ML-r2SCAN gives Ti at infinite dilution in Nb an enthalpy of solution from the pure element of 0.2 eV.
ML-r2SCAN gives a dilute Ni solute in W (Pm-3n) an enthalpy of solution from the pure element of 0.7 eV.